Learned estimates of DFT results for possibly hypothetical materials (not first-principles results).

With ML-r²SCAN, we obtain for a single silver impurity atom in V in Im-3m, #229 an enthalpy of solution from the pure element of 0.99 eV.
Calculations on N24H28Co2 in P-1, #2 with ML-r²SCAN+rVV10 yield an effective mass (holes) of 13.9 m_e.
Calculations on Sr4MnTiIr2O12 in Cmmm, #65 with ML-r²SCAN+U (remark: without LO-TO splitting) yield a highest-frequency Γ mode without LO–TO splitting of 797 cm⁻¹.
With ML-r²SCAN, we obtain for La4NiAu3Br2 (lanthanum nickel gold bromide) in P1, #1 a room-temperature resistivity of 137 uOhm cm.
Calculations on a-S-Ga-Ge (9 at.% Ga and 5 at.% Ge, balance S) with ML-r²SCAN+D3 (remark: a learned potential made the glass) yield a form. energy of -0.11 eV/atom.
Calculations on amorphous Zr75Si25 oxynitride with 30% N with ML-r²SCAN+rVV10 (remark: a learned potential made the glass) yield an energy of formation from the elements of -2.85 eV/atom.
With ML-HSE06 + SOC, we obtain for InAs0.5P0.5/Zn0.3125Mg0.6875S0.0625Se0.9375 on Zn0.625Cd0.375Se(001) (remark: this method failed a lab check) a valence band offset (first layer relative to the second layer) of 1.44 eV.
Calculations on LiFe(TeO4)F in P-1, #2 with ML-HSE yield a high-frequency dielectric constant of 3.32.